Surrogate-model predictions

According to estimated HSE06, one Li atom in an interstitial position paired with the Br_O substitutional defect at nearest-neighbour distance in HfO2 (Pca21) (remark: shallow levels aren't counted) has a transition level below conduction band (+2/0) of 1.08 eV.